Estimated by a model fitted to DFT

According to surrogate r2SCAN+rVV10, an orthorhombic Mo2C(111)/orthorhombic Ni3B(001) stack has an ideal work of separation (W_sep) of 4.71 J/m2. According to surrogate r2SCAN+rVV10, Pa-3 PdAs2(100) on P63/mmc Ru2B3(10-11) has an ideal work of separation (W_sep) of 2.52 J/m2. According to surrogate r2SCAN+rVV10, a cubic MgAl2O4(110)/cubic AlP(110) stack has an ideal work of separation (W_sep) of 1.65 J/m2. According to surrogate r2SCAN+rVV10, a TiSi2(021) [Cmcm]/hexagonal Sm(0001) stack has an ideal work of separation (W_sep) of 2.93 J/m2. According to surrogate r2SCAN+rVV10, Fe(110) deposited on MoO2(010) (remark: this method has passed no lab check, and failed one on pairs that react) has a separation work of 2.37 J/m2. At the surrogate r2SCAN+rVV10 level, a cubic Tl2PtCl6(110)/rhombohedral RbHoSe2(10-11) stack shows an ideal work of separation (W_sep) of 0.44 J/m2. At the surrogate r2SCAN+rVV10 level, C2/m Hf2Te(001) on Fm-3m Cu(100) shows an ideal work of separation (W_sep) of 1.85 J/m2. According to surrogate r2SCAN+rVV10, Im-3m Nb(110) on P63/mmc WS2(0001) (remark: this method failed a lab check: work of separation) has an ideal work of separation (W_sep) of 1.46 J/m2. According to surrogate r2SCAN+rVV10, Fm-3m TiC(100) on P21/c Ba2Bi2O5(100) (remark: this method failed a lab check: work of separation) has an ideal work of separation (W_sep) of 0.83 J/m2. At the surrogate r2SCAN+rVV10 level, Cr(110) deposited on B-terminated YB2(0001) (remark: this method has passed no lab check, and failed one on pairs that react) shows a separation work of 6.17 J/m2. At the surrogate r2SCAN+rVV10 level, R-3m LiPb(11-20) on Cmcm TiSi2(010) shows an ideal work of separation (W_sep) of 1.65 J/m2. At the surrogate r2SCAN+rVV10 level, a tetragonal MoO2(100)/cubic YZn(110) stack shows an ideal work of separation (W_sep) of 2.96 J/m2. At the surrogate r2SCAN+rVV10 level, a tetragonal CuBSe2(101)/orthorhombic SrCaSi(001) stack shows an ideal work of separation (W_sep) of 1.58 J/m2. According to surrogate r2SCAN+rVV10, a CsCl-type ThTe(110)/cubic Co2MnSi(110) stack has an ideal work of separation (W_sep) of 2.84 J/m2. At the surrogate r2SCAN+rVV10 level, an orthorhombic HfTe5(010)/tetragonal Pr2O2Te(101) stack (remark: this method failed a lab check: work of separation) shows an ideal work of separation (W_sep) of 0.5 J/m2. According to surrogate r2SCAN+rVV10, I4/m Ga2Te5(101) on Fm-3m RbF(100) has an ideal work of separation (W_sep) of 0.21 J/m2. According to surrogate r2SCAN+rVV10, a cubic Cu3TaSe4(100)/tetragonal Ba2OTe(001) stack has an ideal work of separation (W_sep) of 0.72 J/m2. At the surrogate r2SCAN+rVV10 level, an AlB2-type YSi2(10-10)/orthorhombic BaH2(100) stack (remark: this method failed a lab check: work of separation) shows an ideal work of separation (W_sep) of 0.95 J/m2. At the surrogate r2SCAN+rVV10 level, a B20 PdGa(110)/tetragonal WSi2(001) stack shows an ideal work of separation (W_sep) of 3.05 J/m2. At the surrogate r2SCAN+rVV10 level, Pnma YAlO3(001) on Ia-3 Dy2O3(110) shows an ideal work of separation (W_sep) of 2 J/m2. At the surrogate r2SCAN+rVV10 level, a NaCl-type NdTe(100)/tetragonal CdZnTe2(100) [zincblende (110)] stack (remark: this method failed a lab check: work of separation) shows an ideal work of separation (W_sep) of 0.67 J/m2. At the surrogate r2SCAN+rVV10 level, an orthorhombic Ti6Ge5(010)/cubic HfW2(110) stack shows an ideal work of separation (W_sep) of 4.97 J/m2. According to surrogate r2SCAN+rVV10, a hexagonal Dy(10-10)/hexagonal WN(0001) stack has an ideal work of separation (W_sep) of 4.97 J/m2. According to surrogate r2SCAN+rVV10, Cmcm ScGe2(010) on Fm-3m PbTe(111) (remark: this method failed a lab check: work of separation) has an ideal work of separation (W_sep) of 1.12 J/m2. At the surrogate r2SCAN+rVV10 level, a hexagonal Nb3Se4(11-20)/cubic BaTe(100) stack (remark: this method failed a lab check: work of separation) shows an ideal work of separation (W_sep) of 0.36 J/m2. At the surrogate r2SCAN+rVV10 level, an orthorhombic RuB2(001)/rhombohedral ZnSnF6(11-20) stack (remark: this method failed a lab check: work of separation) shows an ideal work of separation (W_sep) of 1.44 J/m2. According to surrogate r2SCAN+rVV10, Zr(0001) deposited on YF3(111) (remark: this method failed a lab check: a work of adhesion's change between two substrates) has a separation work of 1.29 J/m2. According to surrogate r2SCAN+rVV10, Pm-3m TmMg(110) on I4/mmm TiH2(112) has an ideal work of separation (W_sep) of 2.21 J/m2. According to surrogate r2SCAN+rVV10, a cubic MgAl2O4(100)/perovskite PrScO3(100) stack has an ideal work of separation (W_sep) of 2.35 J/m2. At the surrogate r2SCAN+rVV10 level, an orthorhombic Pd2B(101)/tetragonal Pd4S(100) stack shows an ideal work of separation (W_sep) of 3.8 J/m2. According to surrogate r2SCAN+rVV10, a fcc Cu(110)/orthorhombic ZrSi(111) stack has an ideal work of separation (W_sep) of 2.86 J/m2. At the surrogate r2SCAN+rVV10 level, a fcc Au(110)/perovskite SrBiO3(010) stack (remark: this method failed a lab check: work of separation) shows an ideal work of separation (W_sep) of 1.34 J/m2.